Bi2 O5 Ti1 [C2/c], temperature: 300 K; ML-DFT (r2SCAN); isotopically pure lattice thermal conductivity 1.14 W m-1 K-1
Ge1 Li2 Te4 Zn1 [I-42m]; ML-r2SCAN+rVV10; Tr(κL)/3 of the isotopically pure material at 300 K (BTE, r2SCAN functional) 5.5 W m-1 K-1